| Formula | Theory | Remark | Static dielectric constant |
|---|---|---|---|
| amorphous Sn78Al12In5Zn5 oxide | ML-r2SCAN meta-GGA | a learned potential made the glass | 14 |
| melt-quenched amorphous Sn0.23As0.3Se0.47 | ML-r2SCAN meta-GGA | a learned potential made the glass | 21 |
| melt-quenched amorphous SiZrGeOxNy (Si:Zr:Ge = 51:31:18, O:N = 72:28) | ML-r2SCAN meta-GGA | a learned potential made the glass | 10 |
| melt-quenched amorphous Pb0.82Al0.18O1.09 | ML-r2SCAN meta-GGA | a learned potential made the glass | 18 |
| a-Ta0.82C0.18 (2.525 g/cm3) | ML-r2SCAN meta-GGA | a learned potential made the glass | 17 |
| amorphous Ti39Ta34Ge27 oxide | ML-r2SCAN meta-GGA | a learned potential made the glass | 16 |
| amorphous In59Si26Y15 oxynitride with 50% N | ML-r2SCAN meta-GGA | a learned potential made the glass | 17 |
| melt-quenched amorphous Ta0.8Si0.13Zr0.07O2.4 | ML-r2SCAN meta-GGA | a learned potential made the glass | 16 |
| amorphous Ge62Zr21Y17 oxide | ML-r2SCAN meta-GGA | a learned potential made the glass | 12 |
| melt-quenched amorphous Nb0.39Al0.31Lu0.16Zr0.14O1.96 | ML-r2SCAN meta-GGA | a learned potential made the glass | 17 |
| melt-quenched amorphous In0.07Te0.28Se0.65 | ML-r2SCAN meta-GGA | a learned potential made the glass | 20 |
| melt-quenched amorphous SiTiOxNy (Si:Ti = 78:22, O:N = 80:20) | ML-r2SCAN meta-GGA | a learned potential made the glass | 6.8 |